Machine-learning estimates, not calculations

- ceria (CeO2) in Fm-3m, N on O's site next to P on O's site: ML-predicted hybrid DFT (HSE06) binding energy (positive if they attract) (N_O(+1) + P_O(+5) → N_O–P_O(+6)) 1.98 eV
- beta-gallia, Ta_Ga–Si_O complex: ML-estimated hybrid DFT (HSE06) binding energy (positive if they attract) (between neutral defects) 2.18 eV
- α-quartz silicon dioxide in P3221, No. 154, F_i–V_O complex: ML-predicted hybrid DFT (HSE06) binding energy (positive if they attract) (v_O(+2) + F_i(-1) → v_O–F_i(+1)) 4.79 eV
- gallium(III) nitride (GaN), Ni_i–Ag_Ga complex: ML-predicted hybrid DFT (HSE06) binding energy (positive if they attract) (between neutral defects) 2.99 eV
- wurtzite AlN in P63mc, Hf on Al's site next to interstitial Na: ML-predicted hybrid DFT (HSE06) binding energy (positive if they attract) (Hf_Al(+1) + Na_i(+1) → Hf_Al–Na_i(+2)) -0.41 eV
- zinc(II) oxide (ZnO), Ta_Zn–Cu_Zn complex: ML-predicted hybrid DFT (HSE06) binding energy (positive if they attract) (Fermi level at mid-gap) 0.16 eV
- 2H-WSe2 in P63/mmc, Si on W's site next to Te on Se's site: ML-hybrid DFT (HSE06) binding energy (positive if they attract) (between neutral defects) 0.04 eV
- 4H-silicon carbide, Ni_Si–Mg_Si complex: ML-predicted hybrid DFT (HSE06) binding energy (positive if they attract) (Mg_Si(0) + Ni_Si(0) → Mg_Si–Ni_Si(0)) 0.58 eV
- zincblende zinc(II) sulfide in F-43m, No. 216, Ca_Zn–Ca_Zn complex: ML-estimated hybrid DFT (HSE06) binding energy (positive if they attract) (Fermi level at the valence band's top) -0.07 eV
- HfSiO4 in I41/amd, Fe on Hf's site next to Si on Hf's site: ML-estimated hybrid DFT (HSE06) binding energy (positive if they attract) (Fe_Hf(-2) + Si_Hf(-2) → Fe_Hf–Si_Hf(-4)) -0.8 eV
- bixbyite indium sesquioxide, N_O–Mn_In complex: surrogate hybrid DFT (HSE06) binding energy (positive if they attract) (between neutral defects) 0.48 eV
- hexagonal lanthanum(III) oxide in P-3m1, No. 164, V_La–Li_La complex: surrogate hybrid DFT (HSE06) binding energy (positive if they attract) (Li_La(-2) + v_La(-3) → Li_La–v_La(-5)) -0.5 eV